Machine-learning estimates, not calculations

1. tetragonal Ta2Se(001)/tetragonal SrHBr(001) interface: ML-predicted r²SCAN+rVV10 (remark: this method failed a lab check: work of separation) interfacial work of separation 0.25 J/m²
2. tetragonal WB(001)/cubic V(110) interface: ML-predicted r²SCAN+rVV10 interfacial work of separation 5.98 J/m²